According to ML-r2SCAN, Sr<sub>2</sub>Hf<sub>3</sub>Be<sub>3</sub>Ni<sub>2</sub>O<sub>13</sub>(0 0 1) surface in P-1 has a filled surface states above valence top of 0.209 eV.

According to ML-r2SCAN, NiSe in P6<sub>3</sub>/mmc has a vibrational free energy (1000 K) of -405 meV/atom.

According to ML-r²SCAN shifted to the HSE06 gap, BeZnSn<sub>2</sub>As<sub>4</sub> in I-42m has a refractive index at 589 nm (along c) of 4.12.

According to ML-r²SCAN shifted to the HSE06 gap, Al(SeH)Se in Pnma has a direct absorption at 589 nm of 0.0 per μm.

At the ML-r²SCAN + SOC level, KGaS<sub>2</sub> in C2/c shows a valence spin splitting of 0.00 meV.

According to ML-r²SCAN shifted to the HSE06 gap, CsInO2 in R-3m has a birefringence at long wavelengths of 0.053.

According to ML-PBEsol, ZrMoC<sub>2</sub> in P6<sub>3</sub>/mmc has a states at Fermi level of 0.088 per eV per atom.

At the ML-HSE06 + SOC level, In0.25Ga0.75As0.0625Sb0.9375/GaSb on GaSb(001) shows an estimated first layer's gap of 0.365 eV.